Output of a DFT surrogate for materials that may not exist (not calculations):

compound, functional, interfacial energy [J/m2]
HfN on F-terminated diamond(111), ML-r²SCAN, -4.5
Y on ZnTe(001), ML-r²SCAN, -2.1